Q: What does ML-r2SCAN with HSE06 band edges give for a vacancy on the Si sublattice (V$_{\mathrm{Si}}$) in Si(SeO$_3$)$_2$ [P2$_1$/c, monoclinic] (remark: further charges may be stable)?
A: The transition level above valence band (+1/0) is 1.33 eV.